Estimated by a model fitted to DFT

tetragonal MnPt (001) with a cubic Au (111) overlayer was studied in surrogate r2SCAN+rVV10, where its interface separation energy equals 3.35 J/m².
cubic YPt3 (110) with a cubic PdAs2 (100) overlayer was studied in surrogate r2SCAN+rVV10, where its interface separation energy equals 2.93 J/m².